Estimates, from a fitted model

For each compound: ML-estimated formation enthalpy per atom [eV per atom]; ML-estimated modulus of compression [GPa]; ML-estimated thermal expansion coefficient [10⁻⁶ K⁻¹]; ML-estimated average atomic volume [Å³]; ML-estimated Debye temperature θ_D [kelvins]
Na11Fe6CoF31 (sodium iron cobalt fluoride) -2.77 45.0 20.7 12.89 380
Pr2H5 (praseodymium hydride) -0.66 71 14.6 12.39 370
Be2S4C -0.57 30.5 15.9 18.70 330
CaBe6CdGe4 -0.18 86 12.6 14.95 490
AgH2IO -0.65 20.0 26.3 17.67 140
Lu4Ge3O12 [R-3] -3.04 140 3.8 13.34 380
Cl6K0.06Rb1.94Sn -1.76 12.1 38.4 28.8 150
La25CoO39 -3.64 115 11.2 16.91 360
TeF2 -1.66 26.2 23.4 18.07 200
BaAsO2 -2.24 47.7 15.6 19.57 270
Ca-Al compound CaAl6 -0.16 66 17.0 19.83 440
Cu3AsO2 -0.62 64 14.1 13.51 230
LiGaF4 [P21/c] -3.07 56 17.1 10.77 450
CaO6 (calcium oxide) -0.84 24.5 24.7 14.09 310
Cs8RbLuTe3Br24 -1.42 12.2 40.2 37.2 120
Sc-Pb compound Sc3Pb -0.48 62 13.1 23.6 260
InSiMo -0.20 137 9.0 16.83 400
BaMn2O5 (barium manganese oxide) -2.35 112 8.9 12.75 410
CaBiGaSm2O7 -2.84 120 9.4 14.04 370
BeAg2F4 -2.14 50 19.3 13.09 200
O5Pb3Re -1.34 39.4 16.9 16.88 180
Cs2CoO2 (cesium cobalt oxide) -1.39 28.9 22.2 24.6 170
Ti2Ru -0.50 178 8.8 15.26 420
Ag2CoS4Sn -0.40 55 6.4 22.2 230